crystal & space group & theory & reflectance (633 nm) [%] \\
\hline
ZnSr2 & P-43m, no. 215 & ML-r²SCAN & 71.3 \\
Fe2InCa8 & C2/m, no. 12 & ML-r²SCAN & 57.0 \\
Au9Ga9Zn4Ti2 & Imm2, no. 44 & ML-r²SCAN & 64.6 \\
IrAgInZn3Ba & C2/m, no. 12 & ML-r²SCAN & 58.4 \\
Sn2MgSr2 & C2/m, no. 12 & ML-r²SCAN & 49.7 \\
PdMgIn2Sr & P4/mmm, no. 123 & ML-r²SCAN & 59.9 \\
Y17AlZn3Rh2 & C2/c & ML-r²SCAN & 56.5 \\
PdHf3C2Sb2 & P3m1, no. 156 & ML-r²SCAN & 57.0 \\
Cs5LaPd4 & C2/m & ML-r²SCAN & 34.2 \\
Pb3Pt2Ga4Zr9 & P4/mbm, no. 127 & ML-r²SCAN & 52.0 \\
ZrAu9Sc2 & I41/amd & ML-r²SCAN & 56.5 \\
NiInCdY & Fm-3m, no. 225 & ML-r²SCAN & 55.0 \\
AgInNiLa2 & P2/m, no. 10 & ML-r²SCAN & 55.3 \\
Y2HfIr3 & Cmmm & ML-r²SCAN & 56.6 \\
Ti2InCu & P4/mmm & ML-r²SCAN & 49.3 \\
Mg2AgTa & P4/mmm, no. 123 & ML-r²SCAN & 58.9 \\